A fitted model's guesses for real and hypothetical materials (not simulated directly):

ML-HSE06 predicts that a-S0.42As0.33Ga0.13Se0.12 (remark: a learned potential made the glass) has a predicted energy gap excluding band tails of 2.24 eV.